| Formula | Symmetry | Case | Method | WF [eV] |
|---|---|---|---|---|
| La7Ru3(071) | Pnma | - | ML-r²SCAN+rVV10 | 2.7 |
| ordered Zr0.5Ti0.5N(10-13) | P6_3/mmc | - | ML-DFT (r2SCAN) | 3.3 |
| IrMg6Pt5(041) | Cmmm | - | ML-DFT (r2SCAN) | 4.1 |
| Zr2Ge | Pnma | (102) surface | ML-DFT (r2SCAN) | 3.7 |
| NiRuTaTe2(001) | P2_1/m | - | ML-r²SCAN+rVV10 | 4.4 |
| C2HfPa(311) | Fd-3m | - | ML-DFT (r2SCAN) | 2.6 |
| Al2InMoV2(110) | P4/mmm | - | ML-DFT (PBEsol) | 4.4 |
| Ba2MoN3(311) | Cmce | - | ML-DFT (r2SCAN) | 2.2 |